ML-r²SCAN predicts that CH2O2F2·HF [#4] (remark: without LO-TO splitting) has an ω_max(Γ) of 3392 cm⁻¹.

ML-r²SCAN gives Mg8U6Ti3Sn [Imm2] (remark: without LO-TO splitting) an ω_max(Γ) of 279 cm⁻¹.

ML-r²SCAN gives YBiAl2O6 [#31] (remark: without LO-TO splitting) an ω_max(Γ) of 742 cm⁻¹.

ML-r²SCAN predicts that Ni2MnO3 [#164] (remark: without LO-TO splitting) has an ω_max(Γ) of 538 cm⁻¹.

ML-r2SCAN+rVV10 gives Bi2Sb4Te3Se6 [P3m1] (remark: without LO-TO splitting) an ω_max(Γ) of 201 cm⁻¹.

ML-r²SCAN gives LaSiF7 [#11] (remark: without LO-TO splitting) an ω_max(Γ) of 788 cm⁻¹.

ML-r2SCAN+rVV10 predicts that Y2Te3 [#15] (remark: without LO-TO splitting) has an ω_max(Γ) of 186 cm⁻¹.

ML-r²SCAN gives FeIr4 [Pnnm] (remark: without LO-TO splitting) an ω_max(Γ) of 228 cm⁻¹.

ML-r²SCAN predicts that Cu2MnInS4 [I-42m] (remark: without LO-TO splitting) has an ω_max(Γ) of 330 cm⁻¹.

ML-r2SCAN+U predicts that KNi2AlO6 [#11] (remark: without LO-TO splitting) has an ω_max(Γ) of 788 cm⁻¹.

ML-r²SCAN gives YFe4B2 [#65] (remark: without LO-TO splitting) an ω_max(Γ) of 629 cm⁻¹.

ML-r²SCAN predicts that Zr2MoO4(AsO4)2 [#60] (remark: without LO-TO splitting) has an ω_max(Γ) of 1052 cm⁻¹.

ML-HSE predicts that YWN3 [#15] (remark: without LO-TO splitting) has an ω_max(Γ) of 1054 cm⁻¹.

ML-r²SCAN predicts that Sr9Ga16O33 [C2/c] (remark: without LO-TO splitting) has an ω_max(Γ) of 812 cm⁻¹.

ML-r2SCAN+U predicts that BaTb2ZnO5 [#71] (remark: without LO-TO splitting) has an ω_max(Γ) of 690 cm⁻¹.

ML-r²SCAN gives NaTaF6 [#148] (remark: without LO-TO splitting) an ω_max(Γ) of 680 cm⁻¹.